Estimated by a model fitted to DFT

| crystal | theory | remark | work of separation [J/m²] |
|---|---|---|---|
| film of Bi (0001) on cubic CdSe (111)A | ML-predicted r2SCAN+rVV10 | this method failed a lab check: work of separation | 0.39 |
| Fm-3m ZrC(100) on F-43m InSb(100) | ML-predicted r2SCAN+rVV10 | this method failed a lab check: work of separation | 1.02 |
| P63/mmc ZrNi3(10-11) on P63/mmc K3Sb(10-10) | ML-predicted r2SCAN+rVV10 | this method failed a lab check: work of separation | 1.21 |
| film of TiH₂ (101) on BaB₂Se₆ (001) | ML-predicted r2SCAN+rVV10 | this method failed a lab check: work of separation | 0.41 |
| film of Pt (111) on NdAlO₃ (0001) | ML-predicted r2SCAN+rVV10 | this method failed a lab check: work of separation | 1.1 |
| film of TmIn₃ (100) on Ca₄Bi₂O (001) | ML-predicted r2SCAN+rVV10 | this method failed a lab check: work of separation | 1.18 |
| R-3m RbTbSe2(10-14) on R-3m Ca2PI(10-14) | ML-predicted r2SCAN+rVV10 | - | 0.92 |
| film of Fe (100) on V₃B₄ (001) | ML-predicted r2SCAN+rVV10 | - | 4.81 |
| film of NiAl (110) on B-terminated CuAl2-structured W₂B (001) | ML-predicted r2SCAN+rVV10 | this method has passed no lab check, and failed one on pairs that react | 3.57 |
| P41212 TeO2(110) on R-3m BaGeF6(10-10) | ML-predicted r2SCAN+rVV10 | - | 0.41 |
| film of TiSi₂ (010) [Fddd] on YMg (110) | ML-predicted r2SCAN+rVV10 | - | 2.5 |
| film of Pt (111) on BaNbO₃ (111) | ML-predicted r2SCAN+rVV10 | - | 4.28 |